These calculated values have been blurred a little, so none is exact.

In approximate DFT-r2SCAN, the transition level above valence band (+1/-1) associated with Lu on Hf's site next to S on O's site in monoclinic HfO2 (P21/c) (remark: a level of Lu_Hf–S_O may be missing) is about 1.80 eV.
The approximate PBE0 value of the transition level above valence band (+1/0) for the titanium-sodium pair (Ti_Mg–Na_Mg) in Mg1 O1 is about 3.85 eV.
The table lists the approximate DFT-r2SCAN transition level above valence band (+3/+2) for the yttrium-carbon pair (Y_Hf–C_O) in m-HfO2 as about 1.54 eV.
Approximate PBE0 transition level above valence band (0/-1) for Nb on Hf's site in monoclinic HfO2 (P21/c): 5.12 eV.
This section concerns the vacancy-fluorine pair (V_Hf–F_O) in o-HfO2 (Pca21) (remark: F_O–v_Hf(+1) can rearrange into a lower defect; the host may rearrange around F_O–v_Hf(+1); the host may rearrange around F_O–v_Hf(0); F_O–v_Hf can rearrange into a lower defect), whose transition level above valence band (+1/0) in approximate DFT-HSE06 is 1.3 eV.
Within approximate DFT-HSE06, the transition level above valence band (0/-1) for the boron-aluminum pair (B_Si–Al_Si) in sinoite (Si2N2O) comes to about 0.31 eV.
At the approximate PBE0 level, the transition level above valence band (+4/+2) for the vacancy-vacancy pair (V_O–V_O) in alpha-quartz GeO2 (remark: v_O–v_O(+4) may not be converged; v_O–v_O(+2) may not be converged) is about 2.84 eV.
The approximate DFT-r2SCAN number for the transition level above valence band (+1/0) of the lanthanum-fluorine pair (La_Hf–F_O) in Hf1 O4 Si1 (I41/amd) is about -0.29 eV.
Method: approximate DFT-HSE06; property: transition level above valence band (+1/0); structure: the vacancy-indium pair (V_Zn–In_Zn) in O1 Zn1; value: about 0.37 eV.
What does approximate PBE0 give for the transition level above valence band (+2/+1) of zirconium-site magnesium (Mg_Zr) in monoclinic ZrO2 (remark: the host may rearrange around Mg_Zr(+2); the host may rearrange around Mg_Zr(+1))? about 0.60 eV.
Our approximate PBE0 estimate of the transition level above valence band (0/-2) for the yttrium-lanthanum pair (Y_Hf–La_Hf) in Hf1 O4 Zr1 (Pc, ordered alloy) is about 1.69 eV.
For reference, the approximate PBE0 transition level above valence band (-1/-2) for the oxygen-tantalum pair (O_i–Ta_Zr) in baddeleyite (ZrO2) (remark: Ta_Zr–O_i(-2) is lower with its parts further apart) is about 5.2 eV.
Result for the oxygen-gallium pair (O_C–Ga_Si) in 4H-SiC, approximate DFT-r2SCAN level, transition level above valence band (0/-1): about 2.8 eV.
